## TaVGa4 (P6/mmm)
ML-r2SCAN results
Debye temperature: 392 K

## VWMo (I4mm)
ML-r2SCAN results
Debye temperature: 406 K

## Ba2Y3In3Ag2Rh30 (P-3m1)
ML-r2SCAN results
Debye temperature: 300 K

## Al2TeO6 (P-31m)
ML-r2SCAN results
Debye temperature: 841 K

## Zn2TeSe (P4mm)
ML-r²SCAN+rVV10 results
Debye temperature: 239 K

## Ra6P2N (P2_1/c)
ML-r²SCAN+rVV10 results
Debye temperature: 127 K

## CaLaAgAu (F-43m)
ML-r2SCAN results
Debye temperature: 182 K

## Rb3Mg8Zn4B9O27 (P2/c)
ML-r2SCAN results
Debye temperature: 528 K